# Machine-learning estimates for materials that may not exist (not simulated directly)

monoclinic V8NbY7O32(130) (space group Cm, no. 8) | ML-r2SCAN+rVV10 | E_vac − E_VBM 4.60 eV
trigonal CuAs2O6 (space group P-31m, no. 162), Se_O | ML-HSE (remark: further charges may be stable) | (0/+1) thermodynamic transition level above the valence band edge 1.26 eV
Co-terminated FeSi-structured cobalt monosilicide (111)/lithium(110) interface | ML-r2SCAN+rVV10 (remark: this method failed a lab check) | work of separation W_sep 2.42 J/m^2
KW2O2N3 (space group P321) | ML-HSEsol | estimated energy gap 2.50 eV
triclinic SnGa2Sc3K9As6O27 (space group P-1, no. 2) | ML-r2SCAN+rVV10, averaged at 300 K | average effective mass of holes 5.9 mₑ
non-crystalline (Ta2O5)0.351(WO3)0.378(GeO2)0.162(TiO2)0.108 | ML-r2SCAN with HSE06's shift (remark: a learned potential made the glass; this method failed a lab check) | estimated Eg (Tauc) 4.22 eV
Ru on 3C-SiC(110) | ML-r2SCAN with HSE06 band edges (remark: this method failed a lab check) | electron injection barrier 0.66 eV
monoclinic MoCaO4(010) (space group P2/c, no. 13) | ML-r²SCAN | surface energy σ 0.43 J/m^2